# Approximate values from a learned model (not simulated directly)

ML-r²SCAN run on Sn in Au at 600 K finished: ΔG_seg (bulk → GB) = -0.33 eV
ML-r²SCAN run on YTe (Fm-3m) finished: estimated band gap Eg = 0.00 eV
ML-r²SCAN run on CoGa3 on diamond(110) finished: specific interface energy γi = 3.82 J m-2
ML-r²SCAN run on Sn3AsS4F3 (R3) (remark: without LO-TO splitting) finished: highest-frequency Γ mode without LO–TO splitting = 441 cm^-1
an ML model of a dielectric-dependent hybrid with spin–orbit coupling run on junction between β-AlIn0.25Ga0.75O3 and β-Al1.5In0.25Ga0.25O3 grown on β-Ga2O3(010) (remark: this method failed a lab check) finished: valence band discontinuity ΔEv (positive if higher in β-AlIn0.25Ga0.75O3) = 0.11 eV
ML-HSE06 on a learned potential's paths run on Ac3SbO7 (Cmcm), Ac diffusion via vacancies, ion charge: 3, path: the easiest finished: activation barrier for hopping = 1.95 eV
ML-r²SCAN run on Sc3CoSi2 (Pnma) finished: estimated band gap Eg = 0.00 eV
ML-r2SCAN with HSE06 band edges run on AlN(000-1)/MoPt2Si3 interface (remark: this method failed a lab check) finished: n-type SBH = 2.11 eV
ML-r2SCAN+rVV10 run on ErS (Fm-3m), neutral v_{S} center, at the S-rich extreme finished: defect formation enthalpy ΔHf = 4.65 eV
ML-r2SCAN+rVV10 run on amorphous Ti67Bi19B7Al7 oxide (remark: a learned potential made the glass) finished: mass density (ρ) = 4.98 g/cm3
an ML model of the study of adsorption in HSE06+D4 (starting from r2SCAN's structures) run on ScCuSn2 (P4/nmm), (102) face finished: HSE06+D4 adsorption energy of oxygen = -1.52 eV
ML-r²SCAN run on Ni3HfRu4 (P2/m) finished: bulk modulus B = 249 GPa